Estimates, from a fitted model

# ML-estimated band gap [eV]; ML-estimated Debye temperature [kelvin]; ML-estimated hardness [GPa]; ML-estimated coefficient of linear thermal expansion [10⁻⁶/K]
BiOBr$_{0.3}$I$_{0.7}$: 1.80 150 1.4 21.3
Rb$_{2}$Cu$_{0.02}$Ag$_{0.98}$PS$_{4}$: 2.61 180 1.2 28.1
GeTe$_{0.95}$O$_{0.05}$: 0.64 210 1.2 14.8
Yb$_{0.1}$In$_{0.9}$N [#186]: 1.25 380 8 4.7
Hf0.12Ti0.88Se2 [P-3m1]: 0.08 230 1.4 16.4
Co0.05Cr0.95InO3: 2.58 520 11 9.1
Cs$_{3}$Ta$_{2}$GeSe$_{11}$: 1.52 140 1.4 26.4
Rb$_{2}$Si$_{2}$Pb$_{2}$O$_{7}$: 4.22 260 3.5 16.2
Cs$_{2}$K$_{4}$Co$_{2}$O$_{5}$: 1.83 220 2.0 24.0
NaPrEuS$_{3}$: 1.96 260 2.1 15.8
Sr$_{1.524}$Ca$_{0.2}$H$_{2.447}$Cl: 3.83 350 2.2 20.7
Cs$_{2}$SnI$_{1.6}$Br$_{4.4}$ [#225]: 2.06 110 0.67 39.9
Ti$_{0.32}$Ca$_{3.68}$TbB$_{3}$O$_{10}$ [#8]: 4.86 510 6.8 6.3
NaAg$_{5}$S$_{3}$ [#136]: 1.26 180 0.55 24.5
BiOBr$_{0.17}$I$_{0.83}$: 1.70 150 1.4 22.0
Ca2MgO2F2 [I4/mmm]: 7.11 590 5.5 13.8
Sm$_{2}$Cd$_{2}$O$_{5}$: 3.38 330 6.0 10.0
EuTaO4: 4.40 400 9 6.4
CdNa$_{2}$TiTe$_{4}$: 1.01 150 1.1 24.4
Cs$_{1.9}$K$_{0.1}$AgBiBr$_{6}$ [#225]: 2.13 140 0.73 25.4
Sr$_{2}$MgB$_{2}$O$_{5.99}$S$_{0.01}$: 7.23 490 6.4 12.1
Ga$_{1.95}$Cu$_{0.03}$O$_{2.97}$: 4.74 560 13 6.1
CuGa$_{0.9}$In$_{0.1}$S$_{2}$ [#122]: 2.34 340 4.1 8.6
Zn$_{3}$Hg$_{2}$SeS$_{4}$: 1.67 230 1.4 6.3
Na$_{0.6}$K$_{0.4}$F: 10.67 410 0.48 32.5
La$_{2}$SbCuS$_{5}$: 1.69 280 2.6 13.7
Ba3InS3.8Se0.2Cl [I4/mcm]: 3.39 220 2.2 16.8
Li$_{2}$Sr$_{3}$S$_{3.8}$Se$_{0.2}$O$_{12}$ [#2]: 4.72 350 2.7 19.7
PbTe0.2S0.8: 0.40 190 0.58 20.6
CaLa$_{2}$O$_{4}$: 5.19 390 5.6 12.7
MgZnGe$_{2}$As$_{4}$: 1.29 310 6.2 6.4
Ca$_{2}$O$_{8}$SiTaY: 4.95 490 8.0 7.6